| Compound | Space group | Case | Method | CH3 adsorption energy (RPBE) [eV] |
|---|---|---|---|---|
| Sr-Au-Bi compound Sr2Au3Bi | Fmmm | (133) slab | ML-RPBE | 0.94 |